Surrogate-model predictions for known or invented materials (not first-principles results)

Crystal  Theory  Remark  Formation energy relative to the pure elements [eV atom⁻¹]
amorphous Ta₀.₈₂Ga₀.₁₂Zr₀.₀₆Ox  ML-r²SCAN+rVV10  a learned potential made the glass  -2.97
amorphous boron magnesium oxynitride (B₀.₈₄Mg₀.₁₆O₁.₀₁₅N₀.₂₇)  ML-r²SCAN+rVV10  a learned potential made the glass  -2.22
amorphous silicon magnesium boron oxynitride (Si₀.₅₃Mg₀.₂₄B₀.₂₃O₁.₃₂₂N₀.₂₁₅)  ML-r²SCAN+rVV10  a learned potential made the glass  -2.58
amorphous Al82Ti18 oxide  ML-r²SCAN+rVV10  a learned potential made the glass  -3.25
amorphous C46H34Si10N10 at 2.760 g/cm³  ML-r²SCAN+rVV10  a learned potential made the glass  0.11
amorphous La₀.₅₁Lu₀.₃₈Si₀.₁₁Ox  ML-r²SCAN+rVV10  a learned potential made the glass  -3.66
amorphous Zn47Ge25Ga17W11 oxide  ML-r²SCAN+rVV10  a learned potential made the glass  -1.82
amorphous Ba36Fe36B13P15  ML-DFT (r2SCAN)  a learned potential made the glass  -0.28
amorphous Al₀.₇₄Ge₀.₁₄La₀.₁₂Ox  ML-r²SCAN+rVV10  a learned potential made the glass  -3.07
amorphous S₀.₅₅Sb₀.₂₇As₀.₁₈  ML-r²SCAN+rVV10  a learned potential made the glass  -0.13
amorphous W₀.₄Ga₀.₂₅Al₀.₂₁Mg₀.₁₄Ox  ML-r²SCAN+rVV10  a learned potential made the glass  -2.42
amorphous Ti44N29Nb27  ML-DFT (r2SCAN)  a learned potential made the glass  -0.84
amorphous Si₀.₆₃Nb₀.₂₇La₀.₁Ox  ML-r²SCAN+rVV10  a learned potential made the glass  -3.01
amorphous In₀.₄₇Ge₀.₃₆Ga₀.₁₇Ox  ML-r²SCAN+rVV10  a learned potential made the glass  -1.80
amorphous Zn₀.₅₂In₀.₄₂Si₀.₀₆Ox  ML-r²SCAN+rVV10  a learned potential made the glass  -1.76
amorphous Ta40Ge31P29 oxide  ML-r²SCAN+rVV10  a learned potential made the glass  -2.45